- PdPt2Ca5 (space group P3m1): ML-DFT-r2SCAN predicted SOC-corrected band gap 0.00 eV